Estimated by a model fitted to DFT

Crystal  Theory  Remark  Ideal work of separation [J/m²]
Ru₇B₃(112̄0) (P6₃mc)/HfS₂(0001) (P3̄m1) interface  ML-r2SCAN+rVV10  this method failed a lab check: work of separation  1.38
Li₂O(111)–Cu(001) interface  ML-r2SCAN+rVV10  this method failed a lab check: a work of adhesion's change between two substrates  0.66
RuAl(110) (Pm3̄m)/Ni₂In₃(0001) (P3̄m1) interface  ML-r2SCAN+rVV10  -  2.61
CuAlO₂(011̄2) (R3̄m)/UO₃(110) (Pm3̄m) interface  ML-r2SCAN+rVV10  -  1.16
Pt₃Si(101̄) (C2/m)/Rh(110) (Fm3̄m) interface  ML-r2SCAN+rVV10  -  4.05
PtGe₂(010) (Pnnm)/SrPd₂(110) (Fd3̄m) interface  ML-r2SCAN+rVV10  -  2.33
TiB₂(0001) (P6/mmm)/TlSbTe₂(0001) (R3̄m) interface  ML-r2SCAN+rVV10  this method failed a lab check: work of separation  2.03
P42/n Zr3Si(100) on P63/mmc Lu(10-10)  ML-r2SCAN+rVV10  -  3.02